Crystal	Space group	System	Method	Remark	Result
antifluorite Li2O(111)/cubic ZnSe(100) heterostructure	-	-	ML-r²SCAN+rVV10 with HSE06 band edges	-	valence offset (film less substrate) -1.11 eV
Ta2Se/monolayer PdSe2 contact	-	-	ML-r²SCAN+rVV10 with HSE06 band edges	this method failed a lab check	electron barrier 0.60 eV
Zn2Ga14As15P3	I-42m	(001) surface	ML-r²SCAN	-	surface energy 0.87 J/m2
Ag alloyed with Y (T = 600 K)	-	-	ML-r²SCAN	-	free energy of segregation to grain boundaries -0.40 eV
amorphous SrO on In2AsP	-	-	ML-r²SCAN with hybrid band edges	a learned potential made the glass; this method failed a lab check	electron barrier 2.00 eV
hexagonal Gd4Bi2O(0001)	#176	-	ML-r²SCAN+rVV10	-	work function 3.21 eV
CuAu(101) deposited on LaOBr(001) (matlockite type)	-	-	ML-r²SCAN+rVV10	this method failed a lab check	work of separation 0.38 J/m²
hexagonal HfInSb(21-30)	#194	-	ML-r²SCAN+rVV10	-	work function 4.18 eV
orthorhombic C2WO4(AsO4)2	#60	Ir_C	ML-r²SCAN with HSE06 band edges	further charges may be stable	transition level above valence band (+1/0) 2.10 eV
hexagonal RhNi6Ge4	#187	-	ML-r²SCAN	-	bulk modulus 193 GPa
Sc4SiSe2	Cmcm	neutral Se vacancy, Se-rich	ML-r²SCAN	-	formation energy 4.46 eV
trigonal YNi3Sn2Ge9	#156	-	ML-r²SCAN	-	resistivity at 300 K 45.4 μΩ cm